Machine-learning estimates, not calculations

| Formula | Symmetry | System | Method | Remark | Result |
|---|---|---|---|---|---|
| 4H-SiC | - | extra Na atom between lattice sites immediately neighbouring the C monovacancy | ML-estimated HSE06 | - | binding energy of the pair in charge state -1 2.5 eV |
| theta-Al2O3 | - | first-neighbour pair formed by the Zr_Al substitutional defect and the Ti_Al substitutional defect | ML-HSE06 | shallow levels aren't counted | (-1/-2) level measured from the valence band maximum 6.4 eV |
| baddeleyite-type HfO2 | - | one Ba atom in place of a host Hf atom paired with one Be atom in place of a host Hf atom at nearest-neighbour distance | surrogate HSE06 | shallow levels aren't counted | -3/-4 thermodynamic level (from VBM) 2.68 eV |
| cuprite Cu2O | - | complex of the W-on-Cu substitution and Sb on the Cu sublattice at nearest-neighbour separation | ML-HSE06 | shallow levels aren't counted | transition level above valence band (+2/+1) 0.59 eV |
| InGaZnO4 | P2/m | Hf_In substitutional defect and one P atom in place of a host In atom side by side, an ordered alloy | ML-HSE06 | - | fixed-charge binding energy (q = +1) 0.35 eV |
| rutile SnO2 | - | Ge_i^+4 | ML-r2SCAN | - | migration barrier 0.5 eV |
| zinc-blende GaP | F-43m | Cd_Ga-Co_i complex | estimated HSE06 | - | binding energy for E_F pinned at mid-gap 0.58 eV |
| zinc-blende GaAs | - | Ga_As-Y_Ga complex | surrogate HSE06 | shallow levels aren't counted | +1/0 level relative to the VBM 0.21 eV |
| cubic BN | - | nearest-neighbor pair of a V_B vacancy and Sc in place of one B atom | estimated HSE06 | shallow levels aren't counted | transition level for -2/-3 relative to the VBM 3.74 eV |
| GaN | P63mc | B on interstitial sites carrying total charge -1, wurtzite | ML-predicted r2SCAN | - | migration barrier 1.71 eV |
| orthorhombic Si2N2O | - | complex of Al in place of one Si atom and S substituting for N | ML-estimated HSE06 | - | equilibrium binding energy at the conduction band's bottom -0.42 eV |
| rock-salt MgO | - | As_Mg-Ca_Mg complex | ML-estimated HSE06 | - | E_B (neutral) 0.24 eV |